Sr2BiIrO6 (P-1), (1 0 0) face, from the bulk band edges | ML-r²SCAN | E_vac − E_VBM 3.22 eV
LiBa2GaS4 (P2_1/m), (1 0 0) face, from the bulk band edges | ML-HSE06 | E_vac − E_VBM 5.56 eV
Mo with Zr in solid solution (900 K) | ML-r²SCAN | Gibbs energy of GB segregation -0.58 eV
Al4Si34BPt16 (I4cm) | ML-r²SCAN | rigidity modulus 46.7 GPa
amorphous Ge20Te48Se32 | ML-r²SCAN with HSE06's shift (remark: a learned potential made the glass; this method failed a lab check) | predicted optical band gap (Tauc) 0.90 eV
Gd2ScZnN (P4/mmm) | ML-r²SCAN | formation energy from the elements -0.90 eV per atom
Zr2Au3V (Fmmm) | ML-r²SCAN | intraband plasma frequency 2.70 eV
BeZn4Cd7S12 (Cmc21) | ML-r²SCAN | r2SCAN electronic dielectric constant 5.48
Ca2BiVO6 (Cmc21), Al on Bi's site | ML-HSE06 (remark: further charges may be stable) | (0/1-) acceptor level above the valence band 3.69 eV
Y2MgPt4Si3 (P-4m2) | ML-r²SCAN, quasi-harmonic to first order | average linear CTE at 300 K (r2SCAN) 10.3 ppm/°C
Nb3PdAu2Ga3 (P-62m) | ML-r²SCAN | rigidity modulus 69 GPa
Ba0.5Sr0.5HfO3/KNbO3 on KTaO3(001) | an ML model of a dielectric-dependent hybrid + spin-orbit coupling (remark: this method failed a lab check) | band offset CBM(KNbO3) − CBM(Ba0.5Sr0.5HfO3) -2.71 eV